Surrogate-model predictions for possibly hypothetical materials (not first-principles results).

Mg-In-Nb compound Mg6InNb2 (Immm) by ML-r²SCAN → reflectance (dip in reflectance) 55.9 %
Mg5In6 (P-1) by ML-r²SCAN → reflectance (dip in reflectance) 79.4 %
Mg-Ga-In compound Mg7GaIn4 (P-3m1) by ML-r²SCAN → reflectance (dip in reflectance) 80.3 %
Y6NiP2 (R-3m) by ML-r²SCAN → reflectance (dip in reflectance) 31.2 %
Sc2CoB10 (Pbam) by ML-r²SCAN → reflectance (dip in reflectance) 36.5 %
Rh2Ni3CuMgHf3 (P4/nmm) by ML-r²SCAN → reflectance (dip in reflectance) 42.8 %
Dy-Ru-Bi compound DyRuBi2 (P4/nmm) by ML-r²SCAN → reflectance (dip in reflectance) 48.0 %
Mg-Pd-Bi compound MgPd6Bi8 (R-3) by ML-r²SCAN → reflectance (dip in reflectance) 55.4 %
GeRu2O5 (P21/c) by ML-r²SCAN → reflectance (dip in reflectance) 20.9 %
Zr-Ga compound Zr2Ga (I4/mcm) by ML-r²SCAN → reflectance (dip in reflectance) 46.0 %
Hf-Rh-In compound HfRh4In3 (I4/mmm) by ML-r²SCAN+rVV10 → reflectance (dip in reflectance) 45.4 %
Ba-Rh-In-Sn compound Ba2Rh4In3Sn (P-4m2) by ML-r²SCAN → reflectance (dip in reflectance) 49.7 %
CaTiRuIn2 (I-4m2) by ML-r²SCAN → reflectance (dip in reflectance) 47.8 %
barium hafnium oxide Ba2Hf2O5 (P4/mmm) by ML-r²SCAN → reflectance (dip in reflectance) 10.5 %
Hf3TiPd2 (P4mm) by ML-r²SCAN → reflectance (dip in reflectance) 51.7 %
YNiRhP2 (P4/nmm) by ML-r²SCAN → reflectance (dip in reflectance) 42.8 %
Ca2GeIn3 (R-3m) by ML-r²SCAN → reflectance (dip in reflectance) 55.4 %
magnesium nickel silicide Mg4NiSi3 (P4/mmm) by ML-r²SCAN → reflectance (dip in reflectance) 50.0 %
VRuAg2 (P4/nmm) by ML-r²SCAN → reflectance (dip in reflectance) 58.6 %
thorium sulfide Th2S (P-3m1) by ML-r²SCAN → reflectance (dip in reflectance) 56.2 %
Y2InGe (P21/m) by ML-r²SCAN → reflectance (dip in reflectance) 39.1 %
Y8AsP3S4 (R-3m) by ML-r²SCAN → reflectance (dip in reflectance) 3.6 %
YCo9Si2 (I41/amd) by ML-r²SCAN → reflectance (dip in reflectance) 53.5 %
Mg10Zn2Ga3Te4Pd6 (C2/c) by ML-r²SCAN → reflectance (dip in reflectance) 43.8 %